Values estimated by a neural network for real and hypothetical materials (not simulated directly)

At the ML-hybrid DFT (HSE06) level, lithium manganese oxide (Li$_2$MnO$_3$) (No. 12) shows an ε$_∞$ of 4.75.
According to ML-DFT (r2SCAN), melt-quenched amorphous (Ti$_{0.57}$Si$_{0.43}$)O$_2$ (remark: a learned potential made the glass) has a formation energy per atom (ΔE$_f$) of -2.93 eV atom⁻¹.
According to ML-DFT (r2SCAN), a (010)-oriented Au$_3$Pt$_2$CuIn$_2$Sb surface (No. 38) has a vacuum work function of 4.61 eV.
At the ML-DFT (r2SCAN) level, the (011) surface of scandium arsenate (ScAsO$_4$) (No. 14) shows a surface energy of 0.69 J m-2.